ML-r²SCAN gives Si0.64Ta0.27Al0.09O1.52N0.38 glass (remark: a learned potential made the glass) a predicted band gap including tail states of 2.70 eV.
ML-HSE gives glassy silicon titanium oxynitride (Ti/(Si+Ti) = 0.03, N/(N+O) = 0.05) (remark: a learned potential made the glass) a predicted band gap including tail states of 4.58 eV.
ML-r²SCAN predicts that amorphous As88Ta12 oxide (remark: a learned potential made the glass) has a predicted band gap including tail states of 3.29 eV.
ML-HSE gives 42.1Ga2O3–33.3Al2O3–24.6MgO glass (mol%) (remark: a learned potential made the glass) a predicted band gap including tail states of 4.46 eV.
ML-r²SCAN predicts that 44.9Al2O3–44.9SiO2–10.1SrO glass (mol%) (remark: a learned potential made the glass) has a predicted band gap including tail states of 4.33 eV.
ML-r²SCAN predicts that 82.1SiO2–12.6SrO–5.3Sc2O3 glass (mol%) (remark: a learned potential made the glass) has a predicted band gap including tail states of 4.46 eV.
ML-r²SCAN+D3 gives Ge45Si10Se19Te26 glass (remark: a learned potential made the glass) a predicted gap without tail states of 1.18 eV.
ML-r²SCAN predicts that Si0.67Al0.28Y0.05O1.499N0.224 glass (remark: a learned potential made the glass) has a predicted band gap including tail states of 3.95 eV.
ML-r²SCAN+D3 predicts that Ge25S75 glass (remark: a learned potential made the glass) has a predicted gap without tail states of 2.45 eV.
ML-HSE predicts that Ge21As13Te66 glass (remark: a learned potential made the glass) has a predicted gap without tail states of 1.30 eV.
ML-HSE gives amorphous La41As38Bi21 oxide (remark: a learned potential made the glass) a predicted band gap including tail states of 4.39 eV.
ML-r²SCAN predicts that 77SiO2–23TiO2 glass (mol%) (remark: a learned potential made the glass) has a predicted band gap including tail states of 3.70 eV.
ML-r²SCAN gives Si0.83Y0.17O0.998N0.612 glass (remark: a learned potential made the glass) a predicted band gap including tail states of 3.54 eV.
ML-r²SCAN predicts that 22.8Al2O3–45.5SiO2–15.2Ta2O5–16.6TiO2 glass (mol%) (remark: a learned potential made the glass) has a predicted band gap including tail states of 3.26 eV.
ML-r²SCAN gives Si0.94Ta0.06O1.259N0.514 glass (remark: a learned potential made the glass) a predicted band gap including tail states of 2.72 eV.
ML-HSE predicts that 58.2SiO2–26.6Sc2O3–15.2SrO glass (mol%) (remark: a learned potential made the glass) has a predicted band gap including tail states of 5.57 eV.
ML-r²SCAN predicts that Si0.52Ti0.48ON0.667 glass (remark: a learned potential made the glass) has a predicted band gap including tail states of 1.91 eV.
ML-r²SCAN gives amorphous Ta63Sb28Ti9 oxynitride with 40% N (remark: a learned potential made the glass) a predicted band gap including tail states of 2.24 eV.
ML-HSE predicts that 71La2O3–29Ga2O3 glass (mol%) (remark: a learned potential made the glass) has a predicted band gap including tail states of 4.72 eV.
ML-r²SCAN gives amorphous As36Al37Ti27 oxide (remark: a learned potential made the glass) a predicted band gap including tail states of 3.05 eV.
ML-r²SCAN+D3 predicts that amorphous Si23As16Se61 (remark: a learned potential made the glass) has a predicted gap without tail states of 2.14 eV.
ML-r²SCAN predicts that 55Ga2O3–45La2O3 glass (mol%) (remark: a learned potential made the glass) has a predicted band gap including tail states of 3.71 eV.
ML-r²SCAN+D3 gives Ge30Ga6S11Te53 glass (remark: a learned potential made the glass) a predicted gap without tail states of 1.03 eV.
ML-r²SCAN gives amorphous Si53Al33Y14 oxynitride with 20% N (remark: a learned potential made the glass) a predicted band gap including tail states of 3.71 eV.
ML-HSE predicts that Sb25Si17Te36Se22 glass (remark: a learned potential made the glass) has a predicted gap without tail states of 1.76 eV.
ML-r²SCAN predicts that Ta0.44Si0.35Y0.21O1.058N0.705 glass (remark: a learned potential made the glass) has a predicted band gap including tail states of 2.67 eV.
ML-r²SCAN gives amorphous As51Ta29La20 oxide (remark: a learned potential made the glass) a predicted band gap including tail states of 3.67 eV.
ML-HSE gives Sb24As4Te36S36 glass (remark: a learned potential made the glass) a predicted gap without tail states of 1.45 eV.
ML-r²SCAN+D3 gives P15Sb12Se58Te15 glass (remark: a learned potential made the glass) a predicted gap without tail states of 1.23 eV.
ML-HSE predicts that amorphous Ge22Si17Ga6Te55 (remark: a learned potential made the glass) has a predicted gap without tail states of 1.49 eV.
ML-HSE gives amorphous Se77Sc16Ti7 oxynitride with 19% N (remark: a learned potential made the glass) a predicted band gap including tail states of 3.44 eV.
ML-HSE gives Si0.54Y0.37Sc0.09O1.64N0.086 glass (remark: a learned potential made the glass) a predicted band gap including tail states of 5.19 eV.